Al0.0625Ga0.9375As/In0.4375Ga0.5625As0.5Sb0.5 on GaSb(001) by ML-HSE06+SOC (remark: this method failed a lab check) -> valence band offset E$_{v}$(first layer) − E$_{v}$(second layer) -0.05 eV
amorphous Si$_{54}$N$_{32}$B$_{14}$ (ρ = 2.056 g/cm³) by ML-r2SCAN+rVV10 (remark: a learned potential made the glass) -> modulus of elasticity in tension 110 GPa
tetragonal Ta$_{2}$AlSi(310) in P4$_{2}$/nbc by ML-DFT-r2SCAN -> WF 4.27 eV
monoclinic ordered KNaPS$_{3}$(11-1) in C2/m, from the bulk band edges by ML-r2SCAN+rVV10 -> ionization potential (IP) 4.96 eV